These calculated values have been blurred a little, so none is exact

monoclinic HfO2 in P21/c, W on Hf's site next to Zr on Hf's site
functional: approximate DFT-HSE06
remark: some electrons of W_Hf–Zr_Hf(-3) may be the host's own; some electrons of W_Hf(-3) may be the host's own
E_bind for n-type limit, E_F = E_c (positive if bound): -0.11 eV

α-Al2O3, complex formed by a Ti-on-Al substitution and a F-on-O substitution
functional: approximate DFT-HSE06
E_bind for E_F = E_v + E_g/2 (positive if bound): -0.19 eV